Estimates, from a fitted model

Columns: ML-estimated band-gap energy [electronvolts]; ML-estimated bulk modulus [gigapascals]; ML-estimated Young's modulus [GPa]
K<sub>2</sub>GeO<sub>3</sub> (P2<sub>1</sub>/c): 4.77 45 51
C<sub>4</sub>SBr<sub>4</sub>O<sub>2</sub>: 2.89 8 12
Sn<sub>0.95</sub>Ge<sub>0.05</sub>S<sub>2</sub>: 2.23 29 50
Li<sub>0.3</sub>MnNa<sub>5.7</sub>S<sub>4</sub>: 2.77 34 43
PdSeO: 1.08 56 59
La<sub>5</sub>As<sub>2</sub>S<sub>9</sub>Br<sub>0.24</sub>Cl<sub>2.76</sub>: 2.86 47 57
Mg<sub>2</sub>SiSe<sub>4</sub>: 3.02 51 67
BiSnPO<sub>5</sub>: 3.44 65 90
Na3PrBr6: 4.84 17 22
Cs<sub>3.8</sub>Rb<sub>0.2</sub>Ga<sub>2</sub>Se<sub>5</sub>: 2.80 18 21
CuZnErO<sub>3</sub>: 2.85 130 110
Ge<sub>0.9</sub>Sn<sub>0.1</sub>O: 2.49 44 69
NaTa<sub>3</sub>Te<sub>2</sub>O<sub>12</sub>: 4.09 79 110
Na<sub>0.86</sub>K<sub>0.14</sub>AsSe<sub>2</sub>: 1.90 19 27
HfCuRbSe<sub>3</sub>: 1.08 37 53
Cd0.9Ga0.1O: 2.65 140 110
Ga<sub>5</sub>Cd<sub>4</sub>NaSe<sub>12</sub>: 2.26 36 44
ZnSc<sub>2</sub>S<sub>3.1</sub>Se<sub>0.9</sub>: 1.87 80 80
CsScGeS4: 2.67 25 37
SrScSi4N7: 4.58 190 300
V2S7: 1.22 21 33
K<sub>0.65</sub>Na<sub>0.6</sub>Bi<sub>7.25</sub>Pb<sub>3.5</sub>Se<sub>15</sub>: 0.50 41 47
Cd0.99S0.01O: 2.45 150 130
NiBr<sub>0.5</sub>I<sub>1.5</sub>: 2.06 18 27